Machine-learning estimates, not calculations

hexagonal indium nitride (11-20)/cubic zinc selenide (110) stack by ML-estimated r²SCAN+rVV10 -> work of separation W_sep 0.73 J/m²
orthorhombic Ba2ZnAs2(010)/rhombohedral barium hexafluoronickelate(IV) (11-20) stack by ML-estimated r²SCAN+rVV10 -> work of separation W_sep 2 J/m²